Rough figures, taken from calculations and perturbed at random.

Based on approximate DFT-r2SCAN, the migration barrier (in all three dimensions) for hydrogen interstitial migration in aluminum arsenide (AlAs) (F-43m, zinc-blende, 1+ charge state) is estimated at about 0.66 eV.
The approximate DFT-HSE06 result for the migration barrier (in all three dimensions) of Ta migration by the interstitial mechanism in SrTiO3 (I4/mcm, tetragonal, charge +5) is 3.74 eV.
Approximate DFT-HSE06 | phosphorus interstitial migration in stannic oxide (SnO2) (P42/mnm, rutile, 3+ charge state) (remark: At the lowest form or the saddle a carrier is only weakly bound, and spreads over much of the supercell) | migration barrier (along [0 0 1]) | 1.90 eV
Here the migration barrier (within the (0 0 1) plane) for F migration by the vacancy mechanism in La2O3 (P-3m1, hexagonal, on O's site, paired with a vacancy of O, charge +3) (remark: The guest and the vacancy have formal charges of one sign, so they may repel, and be kept together only by the definition) is given by approximate DFT-HSE06 as about 0.84 eV.
Method: approximate DFT-r2SCAN; property: migration barrier (within the (0 0 1) plane); structure: diffusion of the Ga_Al-Va_Al complex in aluminum nitride (AlN) (P63mc, wurtzite, 3- charge state); value: 2.5 eV.
Here the migration barrier (in all three dimensions) for titanium interstitial migration in gallium(III) arsenide (GaAs) (F-43m, zinc-blende, 1+ charge state, unpaired electrons: 3) is given by approximate DFT-HSE06 as about 1.9 eV.
For vanadium interstitial migration in silicon carbide (SiC) (F-43m, 3C, neutral charge state, unpaired electrons: 5) (remark: In r2SCAN, at the highest saddle, a mostly filled level lies 0.13 eV above the host's conduction edge, so with that method's gap the defect may not hold this charge there; If the spin changes on the way, to 3 unpaired electrons, the barrier in r2SCAN could be as low as 2.88 eV; If the spin changes on the way, to 3 unpaired electrons, the barrier in HSE06 could be as low as 2.90 eV; If the spin changes on the way, to 1 unpaired electrons, the barrier in r2SCAN in the smaller cell could be as low as 3.09 eV), the migration barrier (in all three dimensions) at the approximate DFT-HSE06 level of theory is 3.57 eV.
The migration barrier (along [0 0 1]) obtained with approximate DFT-HSE06 for Pt migration by the interstitial mechanism in ZrSiO4 (I41/amd, zircon-type, charge +2) is 1.01 eV.
Approximate DFT-r2SCAN | copper interstitial migration in magnesia (MgO) (Fm-3m, rock-salt, 1+ charge state) | migration barrier (in all three dimensions) | about 0.75 eV
This section concerns potassium interstitial migration in boron arsenide (BAs) (F-43m, zinc-blende, 1+ charge state), whose migration barrier (in all three dimensions) in approximate DFT-r2SCAN is 1.17 eV.
Result for chlorine interstitial migration in boron arsenide (BAs) (F-43m, zinc-blende, 1+ charge state), approximate DFT-HSE06 level, migration barrier (in all three dimensions): about 1.50 eV.
In the approximate DFT-HSE06 description of diffusion of the Ga_La-Va_La complex in lanthanum(III) oxide (La2O3) (P-3m1, hexagonal, 3- charge state), the migration barrier (within the (0 0 1) plane) is 1.28 eV.
The entry for bromine interstitial migration in silicon carbide (SiC) (F-43m, 3C, 1- charge state) (remark: The final single points moved r2SCAN's barrier by -0.14 eV, so it depends on the k-points, or on which electronic state a run finds) records the approximate DFT-HSE06 migration barrier (in all three dimensions) as 1.4 eV.
Method: approximate DFT-r2SCAN; property: migration barrier (in all three dimensions); structure: zirconium interstitial migration in scandium(III) oxide (Sc2O3) (Ia-3, bixbyite, 2+ charge state); value: about 1.91 eV.
For the migration barrier (in all three dimensions) for diffusion of the Ga_Ni-Va_Ni complex in nickel (Ni) (Fm-3m, fcc), the approximate DFT-r2SCAN value is 0.75 eV.
Note on Mn migration by the interstitial mechanism in Al2O3 (R-3c, corundum, charge +3, unpaired electrons: 2) (remark: If the spin changes on the way, to 4 unpaired electrons, the barrier in r2SCAN could be as low as 2.45 eV; In HSE06 the form with 4 unpaired electrons is 0.11 eV lower, and its own barrier is 2.27 eV): migration barrier (in all three dimensions) with approximate DFT-r2SCAN is about 3.42 eV.
Note on copper interstitial migration in zirconium orthosilicate (ZrSiO4) (I41/amd, zircon-type, 2+ charge state, unpaired electrons: 1): migration barrier (along [0 0 1]) with approximate DFT-HSE06 is about 0.52 eV.
